# A fitted model's guesses for real and hypothetical materials

Compound, Space group, System, Method, Remark, Result
BiP2O6F, C2221, -, ML-r2SCAN and HSE06, -, static dielectric constant 13.1
SrAg2BS4, P1, -, ML-r2SCAN meta-GGA, -, bulk modulus 53 GPa
triclinic Sb16O21S3, "P-1, No. 2", "S–O antisite pair, charge: 0", ML-r2SCAN+rVV10, -, energy to exchange two nearby atoms 1.01 eV
monoclinic BaSr3Y4Ga4Se16, "C2/m, No. 12", -, ML-r2SCAN+rVV10, -, hole mass 0.92 m_e
tetragonal NaInSe2, "I4/mcm, No. 140", (110) facet, ML-r2SCAN+rVV10, -, ionization energy 4.49 eV
NdTaON2, Fmmm, -, ML-r2SCANh, 4f levels left out, predicted band gap 1.68 eV
orthorhombic MgNiSi, "Pnma, No. 62", (001) facet, ML-r2SCAN meta-GGA, -, adsorption energy of O by r2SCAN -1.57 eV
triclinic C18H18CoN4O6, "P-1, No. 2", -, ML-r2SCAN+rVV10, -, hole mass 20.4 m_e
Cs2SnBrI5, Fdd2, temperature: 300, ML-r2SCAN meta-GGA, -, mean lattice thermal conductivity with one isotope of each element at 300 K by the Boltzmann equation in r2SCAN 0.240 W/(m K)
InAs0.25P0.75/In0.6875Al0.3125As on ZnSe(001), -, -, ML-HSE06+SOC, this method failed a lab check, hole barrier from the first layer into the second -0.20 eV
Si1−xGex (x = 0.1875)/Si1−xGex (x = 0.46875) on Si0.25Ge0.75(001), -, -, ML-HSE06+SOC, this method failed a lab check, electron barrier from the first layer into the second 0.26 eV
triclinic C14H9BrF2O2S, "P-1, No. 2", -, ML-r2SCAN+rVV10, -, predicted band gap 3.26 eV
triclinic Ag4Hg3Sn2Se9, "P1, No. 1", -, ML-r2SCAN+rVV10, -, predicted band gap 0.23 eV
tetragonal Ba7Sr5Al9PdPt, "I4mm, No. 107", -, ML-r2SCAN meta-GGA, -, shear modulus 14.5 GPa
rhombohedral TlFe(BO3)(NO3), "R3, No. 146", -, ML-r2SCAN+U+rVV10, -, hole mass 4.1 m_e
orthorhombic Ca7YCu6O12Cl4, "Amm2, No. 38", -, ML-r2SCAN+rVV10, -, formation energy -2.31 eV/atom
orthorhombic Be2NDyS2, "Cmc21, No. 36", temperature: 300, ML-r2SCAN meta-GGA, -, mean lattice thermal conductivity with one isotope of each element at 300 K by the Boltzmann equation in r2SCAN 8.1 W/(m K)
monoclinic ZnH(OH), "P21, No. 4", -, ML-r2SCAN meta-GGA, -, hole mass 1.63 m_e
non-crystalline K14Te86, -, -, ML-r2SCAN+rVV10, a learned potential made the glass, Young's modulus 19.4 GPa
potassium tantalate/CaHfxSn1−xO3 (x = 0.25) on K0.5Na0.5NbO3(001), -, -, an ML model of a dielectric-dependent hybrid+SOC, this method failed a lab check, electron barrier from the first layer into the second 1.43 eV
CdRh2Se4, R-3m, (0001) surface, ML-r2SCAN+rVV10, -, ionization energy 5.40 eV
C5H7Cl2NO2, Pnma, -, ML-r2SCAN+rVV10, -, predicted band gap 3.52 eV
amorphous Nb72Ti28 oxynitride with 87% N, -, -, ML-r2SCAN+rVV10, a learned potential made the glass, formation energy -1.54 eV/atom
Sr3InGaSi2, Imm2, -, ML-r2SCAN meta-GGA, -, bulk modulus 44.8 GPa